| Crystal | Symmetry | Method | Energy of formation [eV per atom] |
|---|---|---|---|
| Cr2TiTe6 | C2/m | ML-r²SCAN+rVV10 | -0.52 |